Surrogate-model predictions

crystal & space group & case & theory & remark & result \\
\hline
HfZrO4 & Pc & C on Zr's site next to Si on Hf's site, an ordered alloy & surrogate HSE06 & - & binding energy (Fermi level at the host's own trapped hole's level) 0.92 eV \\
α-quartz SiO2 & P3221 & nearest-neighbor pair of a sodium interstitial and the oxygen vacancy & estimated HSE06 & - & energy released by the reaction v_O(0) + Na_i(-1) → v_O–Na_i(-1) 0.97 eV \\
wurtzite AlN & P63mc & Mn_Al-O_N complex & ML-estimated HSE06 & shallow levels aren't counted & ε(+2/+1) − E_V 0.51 eV \\
c-In2O3 & - & Ga on O's site next to Li on In's site & ML-HSE06 & - & binding energy (positive if they attract) (between neutral defects) 5.35 eV \\
diamond & - & B_C-N_i pair & surrogate HSE06 & - & equilibrium binding energy at the valence band's top 2.15 eV \\
rhombohedral perovskite LaAlO3 & - & carbon interstitial beside rhenium on the lanthanum site & surrogate HSE06 & - & binding energy for all-neutral constituents 2.46 eV \\
β-Ga2O3 & - & Te_O-V_Ga pair & estimated HSE06 & - & binding energy with the Fermi level at the host's own trapped hole's level 7.13 eV \\
wurtzite GaN & - & Cr_i [+4] & ML-r2SCAN & - & migration barrier 1.78 eV \\
rutile TiO2 & P42/mnm & complex of an aluminum atom occupying a titanium site and a Fe_i interstitial & ML-estimated HSE06 & shallow levels aren't counted & +3/+2 charge-state transition energy above the VBM 0.38 eV \\
alpha-Al2O3 & R-3c & Hf occupying one Al site paired with Fe occupying one Al site at nearest-neighbour distance & ML-HSE06 & shallow levels aren't counted & transition level for -2/-3 relative to the VBM 7.88 eV \\
GeO2 & P3121 & Br on O moving with a neighbouring V_O in the +1 charge state, α-quartz & ML-estimated r2SCAN & - & long-range migration barrier 3.38 eV \\
SnO2 & P42/mnm & Si_i in the 0 charge state, rutile & ML-predicted r2SCAN & - & migration enthalpy 0.89 eV \\
zinc-blende GaSb & F-43m & Ga replacing a Sb atom paired with N on the Sb site & ML-estimated HSE06 & shallow levels aren't counted & transition level above valence band (0/-1) 0.17 eV \\
A-type La2O3 & - & Co_i defect in the first coordination shell of the Sr-on-La substitution & ML-HSE06 & - & binding energy (positive if they attract) (Sr_La(-1) + Co_i(-1) → Sr_La–Co_i(-2)) 0.12 eV \\
monoclinic HfO2 & - & substitutional Be on the Hf site directly beside the Y-on-Hf substitution & ML-estimated HSE06 & shallow levels aren't counted & thermodynamic charge transition level (-1/-3) from the valence band 1.92 eV \\
Co & P63/mmc & Te substituting Co and migrating via a Co vacancy, hcp & ML-r2SCAN & - & diffusion barrier 0.97 eV \\
4H-SiC & P63mc & Ga on C's site next to vanadium (V, which isn't a vacancy) on Si's site & ML-predicted HSE06 & - & binding energy E$_{b}$ (($\mathrm{Ga_{C}}$–$\mathrm{vanadium_{Si}}$)$^{2+}$ from $\mathrm{Ga_{C}}^{+}$ + $\mathrm{vanadium_{Si}}^{+}$, > 0 is attractive) 0.75 eV \\
Cu2O & - & Hf_int [+4], cuprite & ML-predicted HSE06 & - & diffusion barrier 1.09 eV \\
bulk 2H-WS2 & - & S substituting for W as a nearest neighbour of the O-on-S substitution & surrogate HSE06 & shallow levels aren't counted & transition level above valence band (-1/-2) 1.38 eV \\
bulk hexagonal BN & - & nitrogen replacing a boron atom paired with antimony in place of one boron atom & ML-HSE06 & - & reaction energy gain for N_B(0) + Sb_B(0) → N_B–Sb_B(0) 1.23 eV \\
alpha-SnO & - & carbon on the oxygen site paired with a germanium atom occupying a tin site & ML-predicted HSE06 & - & binding energy in the neutral charge state 0.38 eV \\
fcc Ir & - & F in interstitial configuration & surrogate r2SCAN & - & diffusion barrier 1.16 eV \\
zinc-blende GaAs & - & Ga occupying one As site paired with the Mg-on-Ga substitution at nearest-neighbour distance & ML-HSE06 & shallow levels aren't counted & 0/-1 charge-state transition energy above the VBM 0.54 eV \\
monoclinic ZrO2 & P21/c & P replacing an O atom beside Al replacing a Zr atom & ML-predicted HSE06 & shallow levels aren't counted & ε(+7/+6) referenced to the valence band edge 0.15 eV \\